ML estimates for materials that may not exist.

- BaIrGa6 (P4/mmm, tetragonal): ML-r²SCAN r.m.s. Fermi speed 7.23 ×10⁵ m/s
- Sc4CuAu2Mn (R-3m, rhombohedral): ML-r²SCAN r.m.s. Fermi speed 3.92 ×10⁵ m/s
- TbNi3Pt2 (I4_1/amd, tetragonal): ML-r²SCAN r.m.s. Fermi speed 3.35 ×10⁵ m/s
- NbIn6P2 (P-62m, hexagonal): ML-r2SCAN+rVV10 r.m.s. Fermi speed 5.86 ×10⁵ m/s
- Zr11Sc3Cu6Rh45 (P4mm, tetragonal): ML-r²SCAN r.m.s. Fermi speed 3.49 ×10⁵ m/s
- LaAu2Al (Pnma, orthorhombic): ML-r²SCAN r.m.s. Fermi speed 3.58 ×10⁵ m/s
- Y6SbLa2Se3 (Pmmn, orthorhombic): ML-r2SCAN+rVV10 r.m.s. Fermi speed 2.70 ×10⁵ m/s
- BaAuGa11 (C2/m, monoclinic): ML-r²SCAN r.m.s. Fermi speed 8.5 ×10⁵ m/s
- Y2W5 (R-3m, rhombohedral): ML-r²SCAN r.m.s. Fermi speed 3.71 ×10⁵ m/s
- CaAu7 (P-1, triclinic): ML-r²SCAN r.m.s. Fermi speed 9.1 ×10⁵ m/s
- CaGePt2Al (I-4m2, tetragonal): ML-r²SCAN r.m.s. Fermi speed 7.14 ×10⁵ m/s
- MnAu6Cu (P4/mmm, tetragonal): ML-r²SCAN r.m.s. Fermi speed 8.9 ×10⁵ m/s
- Nd3Rh6Ge5 (Pmmn, orthorhombic): ML-r²SCAN r.m.s. Fermi speed 3.03 ×10⁵ m/s
- Sc2NiSn2 (C2/m): ML-r²SCAN r.m.s. Fermi speed 2.94 ×10⁵ m/s
- TaNi6Ag (P4/mmm, tetragonal): ML-r²SCAN r.m.s. Fermi speed 2.68 ×10⁵ m/s
- NiIn2 (Imma, orthorhombic): ML-r²SCAN r.m.s. Fermi speed 7.61 ×10⁵ m/s
- BaSrZn2In2Cu4 (Pnma): ML-r²SCAN r.m.s. Fermi speed 5.20 ×10⁵ m/s
- Y4InGa12 (Pmm2, orthorhombic): ML-r²SCAN r.m.s. Fermi speed 6.39 ×10⁵ m/s
- CaZn2Sn2 (P4/nmm): ML-r²SCAN r.m.s. Fermi speed 10.3 ×10⁵ m/s
- U4Tc7Ge6 (R3m, rhombohedral): ML-r²SCAN r.m.s. Fermi speed 1.50 ×10⁵ m/s
- Ti3Ir8Al (P3m1): ML-r²SCAN r.m.s. Fermi speed 2.38 ×10⁵ m/s
- Zr3Ga7Ge2Pt34 (I4/mcm, tetragonal): ML-r²SCAN r.m.s. Fermi speed 2.82 ×10⁵ m/s
- CaCu2Al2 (P4/nmm): ML-r²SCAN r.m.s. Fermi speed 7.24 ×10⁵ m/s
- Sr2Hf6Sb3As3 (P63/m): ML-r²SCAN r.m.s. Fermi speed 3.50 ×10⁵ m/s